Crystal	Symmetry	Case	Method	Remark	Result
MnCr2N3	P-62m	N migration by the interstitial mechanism, path: the easiest	ML-r²SCAN on a learned potential's paths	-	E_mig 1.41 eV
crystalline Ta3HfN4 on top of a-Al2O3	-	-	ML-DFT (r2SCAN)	a learned potential made the glass	rigid work of separation 1.04 J/m^2
Ru7Cu (1 1 -2) surface	P-3m1	-	ML-RPBE	-	DFT-RPBE CO adsorption energy -1.76 eV
MoB on SiGe(110)	-	-	ML-r²SCAN with HSE06 band edges	this method failed a lab check	electron Schottky barrier 0.65 eV